{"formula": "Si0.49Al0.41Ti0.1O1.795 glass", "xc": "an ML model of a learned potential", "ρ_mass [g cm⁻³]": 2.49}
{"formula": "Si0.39Y0.35Al0.21Ti0.05OxNy glass (N/(N+O) = 0.36)", "xc": "an ML model of a learned potential", "ρ_mass [g cm⁻³]": 3.84}
{"formula": "Te0.8As0.2 glass", "xc": "an ML model of a learned potential", "ρ_mass [g cm⁻³]": 5.68}
{"formula": "As6Sb24Si35Te35 glass", "xc": "an ML model of a learned potential", "ρ_mass [g cm⁻³]": 4.79}
{"formula": "Al0.58Si0.42O1.71 glass", "xc": "an ML model of a learned potential", "ρ_mass [g cm⁻³]": 2.56}
{"formula": "La0.48Al0.45Si0.07O1.535 glass", "xc": "an ML model of a learned potential", "ρ_mass [g cm⁻³]": 4.71}
{"formula": "amorphous As44Sb14Se34Te8", "xc": "an ML model of a learned potential", "ρ_mass [g cm⁻³]": 4.77}
{"formula": "Si0.45Al0.37Y0.18O1.725 glass", "xc": "an ML model of a learned potential", "ρ_mass [g cm⁻³]": 3.00}
{"formula": "amorphous Ge90Mg10 oxynitride with 17% N", "xc": "an ML model of a learned potential", "ρ_mass [g cm⁻³]": 3.60}
{"formula": "amorphous Ge24Ga5Se50Te21", "xc": "an ML model of a learned potential", "ρ_mass [g cm⁻³]": 4.48}
{"formula": "amorphous Sb40Si19S36Se5", "xc": "an ML model of a learned potential", "ρ_mass [g cm⁻³]": 3.72}
{"formula": "amorphous Si79Mo21 oxide", "xc": "an ML model of a learned potential", "ρ_mass [g cm⁻³]": 2.59}
{"formula": "Ge20Sb37Si18Te25 glass", "xc": "an ML model of a learned potential", "ρ_mass [g cm⁻³]": 5.21}
{"formula": "Ga42Ge23S24Si11 glass", "xc": "an ML model of a learned potential", "ρ_mass [g cm⁻³]": 4.14}
{"formula": "amorphous Sb52Al38Sr10 oxide", "xc": "an ML model of a learned potential", "ρ_mass [g cm⁻³]": 4.09}
{"formula": "Ge20S9Te71 glass", "xc": "an ML model of a learned potential", "ρ_mass [g cm⁻³]": 5.13}
{"formula": "Si0.79Sr0.21O1.79 glass", "xc": "an ML model of a learned potential", "ρ_mass [g cm⁻³]": 2.72}
{"formula": "Al0.51Si0.38La0.11O1.69 glass", "xc": "an ML model of a learned potential", "ρ_mass [g cm⁻³]": 3.06}
{"formula": "Ge15Sb15Se54Si16 glass", "xc": "an ML model of a learned potential", "ρ_mass [g cm⁻³]": 4.15}
{"formula": "Sb12Si6Te82 glass", "xc": "an ML model of a learned potential", "ρ_mass [g cm⁻³]": 5.69}
{"formula": "Se0.7Sb0.3 glass", "xc": "an ML model of a learned potential", "ρ_mass [g cm⁻³]": 5.10}
{"formula": "Si0.77Y0.15Al0.08OxNy glass (N/(N+O) = 0.36)", "xc": "an ML model of a learned potential", "ρ_mass [g cm⁻³]": 3.07}
{"formula": "Si0.49Sr0.44La0.07OxNy glass (N/(N+O) = 0.16)", "xc": "an ML model of a learned potential", "ρ_mass [g cm⁻³]": 3.83}
{"formula": "amorphous As33Ge12Se55", "xc": "an ML model of a learned potential", "ρ_mass [g cm⁻³]": 4.16}